Estimated by a model fitted to DFT

wurtzite AlN in P63mc, Mn on Al's site next to interstitial Li; surrogate HSE06 hybrid DFT; complex binding energy (Mn$_{Al}^{+2}$ + Li$_{i}^{+1}$ → (Mn$_{Al}$–Li$_{i}$)$^{+3}$, energy released on pairing): -1.07 eV
α-Al2O3 in R-3c, vacancy of Al next to interstitial Cu; ML-estimated HSE06 hybrid DFT; complex binding energy (neutral defects, energy released on pairing): 11.5 eV